Compound, Symmetry, Theory, Remark, Result
Os(0001)/1L Sb2Te3 contact, -, ML-r2SCAN+rVV10 with HSE06 band edges, this method failed a lab check, electron barrier -0.22 eV
BVO4 (0 1 0), P21/c, ML-r2SCAN, -, surface energy 0.23 J/m²
Rb2BaS2, Ibam, ML-r2SCAN+rVV10 and HSE06, -, electronic permittivity 3.22
"amorphous Ge-Te (45 at.% Te, balance Ge)", -, ML-r2SCAN+rVV10, a learned potential made the glass, density 5.50 g/cm³
BaAlSi, P63/mmc, ML-r2SCAN, -, resistivity at 300 K 81 μΩ cm
SnCdO2, Pnma, "ML-HSE06, on the structure from r2SCAN", -, electronic permittivity in HSE06 5.62
La2ThB2N4, Immm, ML-r2SCAN, -, formation energy -1.49 eV per atom
TaPd3 on InGaAs2(001), -, ML-r2SCAN with HSE06 band edges, this method failed a lab check, electron barrier 0.02 eV